Source of all values: a machine-learned model estimating the named method's output, not calculations or measurements. Some random noise has been added.

When fluorite-type NiSi2(110) coated with Bi(0001), with Cl impurities at 1.4e15 cm⁻² at the boundary (remark: not checked against measurements) is treated with ML-r2SCAN, the relaxed adhesion energy (work per area to split the interface, minimized over which surface keeps the impurity) is about 0.97 J/m².
The ML-HSE06 value of the binding energy (drop in energy from two distant neutral defects to one neutral pair) for an empty Si lattice site next to the N-on-Ge substitution in SiGe is about 2.30 eV.
The work of adhesion (energy per area to part the interface into relaxed surfaces, leaving the impurity where the energy is lower) that ML-r2SCAN assigns to a film of Au(111) on TiSi(001) (FeB structure) with Cr at a coverage of 0.57 ML at the interface (remark: not checked against measurements) is 3.00 J/m².
Using ML-r2SCAN, we find that the interface segregation energy (referenced to the dopant inside the semiconductor, negative if the best interface site attracts it) for Ge on a host lattice site at the interface of Si(111) with an overlayer of ZrGe (remark: an idealized interface) is 0.0 eV.
